Output of a DFT surrogate for materials that may not exist:

orthorhombic RbH2BiAs4 (No. 65) by ML-r2SCAN+rVV10 → cohesive energy (E_coh) 2.61 eV atom⁻¹
monoclinic cerium actinium sulfide (CeAc3S6) (No. 11), (30-1)-oriented surface by ML-DFT-r2SCAN → predicted surface gap 0.30 eV